Estimates from a network trained on simulations for possibly hypothetical materials.

At the ML-HSE level, a missing Te atom (v_Te) in GaYBa2Te5 [Cmc21] (remark: further charges may be stable) shows a (0/+) CTL above the VBM of 1.07 eV.
At the ML-r²SCAN with HSE06 band edges level, a substitutional Sn impurity at the Ga site (Sn_Ga) in gallium nitride (GaN) [P63mc] (remark: further charges may be stable) shows a (0/+) CTL above the VBM of 3.19 eV.